ML estimates for materials that may not exist

With ML-HSE, we obtain for a Li-on-Sr substitution (LiSr) in Sr2AlGeP (P21/m) (remark: further charges may be stable) a (0/-1) level's depth below the conduction band minimum of 0.67 eV.
Calculations on a Tb-on-Zn substitution (TbZn) in ZnGeAsP (Cc) with ML-DD-RSH-CAM (remark: further charges may be stable; 4f levels left out) yield a (0/-1) level's depth below the conduction band minimum of 0.08 eV.
Calculations on a Li-on-Sr substitution (LiSr) in Sr2Sn (Pnma) with ML-r²SCAN with HSE06 band edges (remark: further charges may be stable) yield a (0/-1) level's depth below the conduction band minimum of 0.56 eV.
With ML-HSE, we obtain for a B-on-Hf substitution (BHf) in Hf2CoIrSb2 (P-1) (remark: further charges may be stable) a (0/-1) level's depth below the conduction band minimum of 1.11 eV.
Calculations on a Ni-on-Pt substitution (NiPt) in cooperite (platinum monosulfide) with ML-HSE (remark: further charges may be stable) yield a (0/-1) level's depth below the conduction band minimum of 0.42 eV.
Calculations on an As-on-S substitution (AsS) in Ho4CdS7 (Cm) with ML-r²SCAN+rVV10 with HSE06 band edges (remark: further charges may be stable; 4f levels left out) yield a (0/-1) level's depth below the conduction band minimum of 1.31 eV.
With ML-r²SCAN+rVV10 with HSE06 band edges, we obtain for P on Te's site in BiTe (Fm-3m) (remark: further charges may be stable) a (0/-1) level's depth below the conduction band minimum of 0.76 eV.
With ML-r²SCAN+rVV10 with HSE06 band edges, we obtain for an As-on-S substitution (AsS) in RbYS2 (R-3m) (remark: further charges may be stable) a (0/-1) level's depth below the conduction band minimum of 1.86 eV.
With ML-DD-RSH-CAM, we obtain for a vanadium-on-In substitution in InPrN2 (Pmc21) (remark: further charges may be stable; 4f levels left out) a (0/-1) level's depth below the conduction band minimum of 0.01 eV.
With ML-HSE, we obtain for a C-on-O substitution (CO) in YCuO2 (P63/mmc) (remark: further charges may be stable) a (0/-1) level's depth below the conduction band minimum of 1.80 eV.
Calculations on As on the Te site (AsTe) in ZnGaAsTe (R3m) with ML-r²SCAN+rVV10 with HSE06 band edges (remark: further charges may be stable) yield a (0/-1) level's depth below the conduction band minimum of 1.20 eV.
Calculations on Ag vacancy in AgHg2GaSe4 (I-42m) with ML-HSE (remark: further charges may be stable) yield a (0/-1) level's depth below the conduction band minimum of 0.54 eV.